Bi6GaLa2Ba6 (P-1) by ML-r2SCAN+rVV10 -> ρ 6.53 g cm⁻³
Th5Np3S8 (R-3m) by ML-r²SCAN -> stiffness matrix element C33 142 GPa
NaAgN2O4 (Fdd2) by ML-r²SCAN -> largest squared electromechanical coupling coefficient for thickness vibration 0.40 %
CsCuRb2Cl6 (Fm-3m) by ML-r²SCAN -> vibrational free energy at 50 K 21.1 meV atom⁻¹
FeHf2Ge2 (C2/m) by ML-r²SCAN -> estimated SOC-corrected band gap 0.00 eV
Zn3BaTeS3 (P3m1) by ML-r2SCAN and HSE06 -> maximum longitudinal piezoelectric strain constant 5.6 pC/N
BaBiAgO6 (P312) by ML-r²SCAN -> E-modulus 74 GPa
Sr6DyP5O20 (I-4c2) by ML-r²SCAN -> mean longitudinal optical phonon energy 44.4 meV